Learned estimates of DFT results for materials that may not exist (not calculations):

ML-HSE06 with spin–orbit coupling run on In₀.₈₇₅Ga₀.₁₂₅As₀.₄₃₇₅P₀.₅₆₂₅–Al₀.₆₂₅Ga₀.₃₇₅As₀.₇₅Sb₀.₂₅ heterointerface, coherently strained to (001)-oriented GaAs (remark: this method failed a lab check) finished: hole barrier from the first layer into the second = -0.14 eV
ML-r²SCAN+rVV10 run on glassy Hf₀.₆₂Al₀.₂₃Zr₀.₁₅O₁.₈₈₅ (remark: a learned potential made the glass) finished: Young's modulus = 151 GPa
ML-r²SCAN+rVV10 with HSE06 band edges run on tetragonal InGaSb₂(112) [zincblende (110)]/trigonal lanthanum oxyselenide (011̄1) finished: valence offset (film less substrate) = 1.62 eV
ML-HSE06 run on triclinic BaY₂Si₂O₇F₂ (P1̄, No. 2), Zr(Y) center (remark: further charges may be stable) finished: transition level above valence band (+1/0) = 5.13 eV